Surrogate-model predictions

We ran ML-predicted HSE on a defect pair of F replacing O and As replacing Hf in monoclinic hafnium dioxide (No. 14) and found that its binding energy (positive if they attract) (between neutral defects) is 3.04 eV. We ran surrogate HSE on a defect pair of a Cu interstitial and Hf replacing B in c-boron nitride (remark: shallow levels aren't counted) and found that its transition level above valence band (0/-1) is 5.59 eV. When Te migration by the interstitial mechanism in Cu2O (Pn-3m) (cuprite, charge 0) is calculated with ML-predicted r²SCAN, the migration barrier is 0.43 eV. We ran ML-HSE on Ge on Ga's site next to Zr on Ga's site in zinc-blende GaAs (F-43m) and found that its binding energy (positive if they attract) (Ge_Ga(+1) + Zr_Ga(+1) → Ge_Ga–Zr_Ga(+2)) is -0.27 eV. We ran estimated HSE on a defect pair of a H interstitial and a Fe interstitial in elemental silicon and found that its binding energy (positive if they attract) (between neutral defects) is 1.61 eV. We ran ML-estimated HSE on B on Al's site next to Fe on Al's site in alpha-Al2O3 (R-3c) (remark: shallow levels aren't counted) and found that its transition level above valence band (+2/+1) is 0.6 eV. When Mo diffusing interstitially in zinc-blende ZnS (No. 216) (+4 charge state) is calculated with surrogate r²SCAN, the migration barrier is 1.54 eV. When a defect pair of a Si vacancy and Nb replacing Si in 4H-carborundum (No. 186) is calculated with estimated HSE, the binding energy (positive if they attract) (Nb_Si(+1) + v_Si(0) → Nb_Si–v_Si(+1)) is 0.28 eV. We ran ML-r²SCAN on F diffusing interstitially in tetragonal strontium titanium oxide (No. 140) (+1 charge state) and found that its migration barrier is 1.9 eV. When a defect pair of a N interstitial and As replacing Ti in anatase titania (No. 141) is calculated with ML-estimated HSE, the binding energy (positive if they attract) (between neutral defects) is 1.48 eV. We ran ML-predicted HSE on Ru diffusing interstitially in garnet Y3Al5O12 (No. 230) (+2 charge state) and found that its migration barrier is 1.47 eV. We ran ML-predicted HSE on a defect pair of substitutional Mo and substitutional B in carbon (No. 227) and found that its binding energy (positive if they attract) (B_C(-1) + Mo_C(+1) → B_C–Mo_C(0)) is 1.57 eV. When Lu diffusing interstitially in bixbyite yttrium(III) oxide (No. 206) (+1 charge state) is calculated with ML-estimated r²SCAN, the migration barrier is 1.81 eV. We ran ML-predicted HSE on Ge on Ga's site next to Na on Ga's site in zinc-blende GaP (F-43m) (remark: shallow levels aren't counted) and found that its transition level below conduction band (0/-1) is 1.94 eV. When Cu on Zr's site next to interstitial Cu in monoclinic ZrO2 (P21/c) is calculated with ML-HSE (remark: shallow levels aren't counted), the transition level above valence band (+1/0) is 1.29 eV. We ran surrogate HSE on a defect pair of a Li interstitial and a Li interstitial in germanium and found that its binding energy (positive if they attract) (Li_i(+1) + Li_i(+1) + 2 e⁻ → Li_i–Li_i(0)) is 0 eV. When a defect pair of Ta replacing Si and Ta replacing Ge in zinc-blende Si0.5Ge0.5 (No. 216) (compositionally ordered alloy) is calculated with ML-estimated HSE, the binding energy (positive if they attract) (Ta_Ge(+1) + Ta_Si(+1) → Ta_Ge–Ta_Si(+2)) is 0.05 eV. When a defect pair of a C interstitial and Cu replacing Ga in gallium(III) nitride is calculated with ML-predicted HSE (remark: shallow levels aren't counted), the transition level above valence band (0/-1) is 2.35 eV. We ran ML-estimated r²SCAN on As diffusing interstitially in rhombohedral lanthanum aluminum oxide (No. 167) (+3 charge state) and found that its migration barrier is 2.05 eV. We ran ML-HSE on a defect pair of a H interstitial and Y replacing Si in zircon (ZrSiO4) and found that its binding energy (positive if they attract) (Y_Si(+1) + H_i(+1) → Y_Si–H_i(+2)) is 0.43 eV. We ran estimated HSE on C on Ge's site next to Mg on Ge's site in rutile GeO2 (P42/mnm) and found that its binding energy (positive if they attract) (Fermi level at mid-gap) is 0.59 eV. When a defect pair of a N vacancy and Ta replacing Si in β-trisilicon tetranitride is calculated with surrogate HSE (remark: shallow levels aren't counted), the transition level above valence band (-2/-3) is 5.39 eV. We ran surrogate HSE on a defect pair of antisite O on the Zn sublattice and Hf replacing Zn in zinc(II) oxide (remark: shallow levels aren't counted) and found that its transition level above valence band (+2/+1) is 1.34 eV. We ran surrogate HSE on Lu on La's site next to interstitial Mn in hexagonal La2O3 (P-3m1) and found that its binding energy (positive if they attract) (Lu_La(0) + Mn_i(+2) → Lu_La–Mn_i(+2)) is 0.37 eV. When migration of the Mn_Si–V_Si pair in orthorhombic nickel monosilicide (No. 62) is calculated with surrogate r²SCAN, the migration barrier is 1.8 eV. We ran surrogate HSE on Ca on In's site next to Ti on In's site in bixbyite In2O3 (Ia-3) and found that its binding energy (positive if they attract) (Ca_In(+1) + Ti_In(+1) → Ca_In–Ti_In(+2)) is 0.08 eV. When Hf diffusing interstitially in zinc(II) selenide (+4 charge state) is calculated with surrogate r²SCAN, the migration barrier is 1.66 eV. When Zn diffusing interstitially in α-quartz silicon dioxide (No. 154) (+1 charge state) is calculated with estimated r²SCAN, the migration barrier is 0.11 eV. When a defect pair of P replacing B and O replacing As in zinc-blende boron monoarsenide is calculated with surrogate HSE, the binding energy (positive if they attract) (O_As(0) + P_B(0) → O_As–P_B(0)) is 2.22 eV. We ran ML-estimated HSE on a defect pair of a Cu interstitial and Cl replacing O in β-gallia (No. 12) and found that its binding energy (positive if they attract) (between neutral defects) is 0.77 eV. We ran estimated HSE on a defect pair of Te replacing O and Te replacing O in hafnium orthosilicate (No. 141) (remark: shallow levels aren't counted) and found that its transition level above valence band (0/-2) is 6.41 eV. We ran ML-estimated HSE on a defect pair of a Ni interstitial and Ga replacing P in indium(III) phosphide and found that its binding energy (positive if they attract) (Ga_P(-1) + Ni_i(0) → Ga_P–Ni_i(-1)) is 0.6 eV.